Formula & Functional & Remark & Threshold shift [V] \\
\hline
stack with a mixed oxide of gadolinium (75%) and nitrogen (25%) between amorphous SiO2 and amorphous HfO2 & ML-DFT (r2SCAN) & a learned potential made the glass; this method failed a lab check; the HfO2 is largely crystalline & -0.476 \\
stack with a mixed oxide of gallium (75%) and lithium (25%) between amorphous SiO2 and amorphous HfO2 & ML-DFT (r2SCAN) & a learned potential made the glass; this method failed a lab check; the HfO2 is largely crystalline & -0.296 \\
a-SiO2/a-HfO2 interface with Th–Sn oxide interlayer (cation ratio 50:50, total cation dose 3.6×10¹⁴ cm⁻²) & ML-DFT (r2SCAN) & a learned potential made the glass; this method failed a lab check; the HfO2 is largely crystalline & -0.207 \\
amorphous SiO2/HfO2 with an oxide layer of 75% Sn and 25% Ge & ML-DFT (r2SCAN) & a learned potential made the glass; this method failed a lab check; the HfO2 is largely crystalline & -0.036 \\
a-SiO2/a-HfO2 interface with W–Sr oxide interlayer (cation ratio 50:50, total cation dose 10.9×10¹⁴ cm⁻²) & ML-DFT (r2SCAN) & a learned potential made the glass; this method failed a lab check; the HfO2 is largely crystalline & -0.669 \\
stack with a mixed oxide of dysprosium (50%) and lutetium (50%) between amorphous SiO2 and amorphous HfO2 & ML-DFT (r2SCAN) & a learned potential made the glass; this method failed a lab check; the HfO2 is largely crystalline & -0.309 \\
stack with a mixed oxide of uranium (75%) and niobium (25%) between amorphous SiO2 and amorphous HfO2 & ML-DFT (r2SCAN) & a learned potential made the glass; this method failed a lab check; the HfO2 is largely crystalline & -0.248 \\
a-SiO2/GaO_x/a-HfO2 (3.6×10¹⁴ Ga atoms/cm² in the interlayer) & ML-DFT (r2SCAN) & a learned potential made the glass; this method failed a lab check; the HfO2 is largely crystalline & 0.134 \\
stack with a mixed oxide of phosphorus (75%) and carbon (25%) between amorphous SiO2 and amorphous HfO2 & ML-DFT (r2SCAN) & a learned potential made the glass; this method failed a lab check; the HfO2 is largely crystalline & -0.558 \\
stack with a mixed oxide of magnesium (75%) and aluminum (25%) between amorphous SiO2 and amorphous HfO2 & ML-DFT (r2SCAN) & a learned potential made the glass; this method failed a lab check; the HfO2 is largely crystalline & -0.254 \\
stack with a mixed oxide of molybdenum (50%) and lutetium (50%) between amorphous SiO2 and amorphous HfO2 & ML-DFT (r2SCAN) & a learned potential made the glass; this method failed a lab check; the HfO2 is largely crystalline & -0.114 \\
stack with a mixed oxide of actinium (50%) and rubidium (50%) between amorphous SiO2 and amorphous HfO2 & ML-DFT (r2SCAN) & a learned potential made the glass; this method failed a lab check; the HfO2 is largely crystalline & -1.340 \\